formula	symmetry	theory	linear-in-k valence-band spin-splitting parameter [eV Å]
La$_5$O$_2$NSe$_4$	C2/m	ML-r²SCAN with spin–orbit coupling	0.0000
AgCsKAs	P2$_1$/m	ML-r²SCAN with spin–orbit coupling	0.0000
RbNaAcLaO4	P2/m	ML-r²SCAN with spin–orbit coupling	0.0000
TlRb$_3$Se$_3$	C2/m	ML-r²SCAN with spin–orbit coupling	0.0000